compound, symmetry, case, theory, remark, result
TiGe2(010)/hexagonal BN(0001) contact, -, -, ML-r2SCAN+rVV10 with HSE06 band edges, this method failed a lab check, Schottky barrier to the conduction band 3.12 eV
Y(0001) on top of TiO2(110) (rutile structure), -, -, ML-r2SCAN+rVV10 with HSE06 band edges, -, Schottky barrier to the conduction band 0.31 eV
amorphous lanthanum indium aluminum oxide (La0.57In0.26Al0.17O1.5), -, -, ML-r2SCAN meta-GGA, a learned potential made the glass, static dielectric constant 20.7
"BaNbO3(110)/Rb2Se(110) contact, coincidence cell 3", -, -, ML-r2SCAN+rVV10 with HSE06 band edges, this method failed a lab check, Schottky barrier to the conduction band 0.15 eV
K(110) on LaInO3(100) (orthorhombic perovskite structure), -, -, ML-r2SCAN+rVV10, this method failed a lab check, work of separation 0.83 J/m^2
calcium indium nitride (Ca3In2N4), #19, "neutral nitrogen-site vacancy, N-rich", ML-r2SCAN meta-GGA, -, formation enthalpy 1.18 eV
Rb3La4Bi2C2Br13, #2, -, ML-r2SCAN and r2SCAN+rVV10, -, εs 9.6
PRh, I41/amd, (110) surface, an ML model of the study of adsorption in HSE06 (starting from r2SCAN's structures), -, E_ads of OH (HSE06) -0.12 eV
amorphous Zr78Lu22 oxide, -, -, ML-r2SCAN+rVV10, a learned potential made the glass, mass per unit volume 6.32 g cm⁻³
amorphous B76Zr14Si10 oxynitride with 17% N, -, -, ML-r2SCAN meta-GGA, a learned potential made the glass, static dielectric constant 5.76
magnesium manganese nitride (Mg3MnN3), #63, -, ML-HSE06 hybrid DFT, -, high-frequency relative permittivity 7.11
NaMgBO3, P63/mmc, -, ML-r2SCAN meta-GGA, -, εs 7.1
SnGeSeS, #160, "neutral germanium-site vacancy, Ge-rich", ML-r2SCAN+rVV10, -, formation enthalpy 0.41 eV
barium copper oxide (BaCu3O4), #65, (114) facet, ML-r2SCAN meta-GGA, -, ionisation energy 4.18 eV
amorphous Te60N40 oxide, -, -, ML-r2SCAN meta-GGA, a learned potential made the glass, static dielectric constant 19.8
"amorphous HfO2 with a crystalline NiW metal gate, with 7 interfacial O atoms per nm²", -, -, ML-r2SCAN meta-GGA, a learned potential made the glass; this method failed a lab check, effective work function 4.76 eV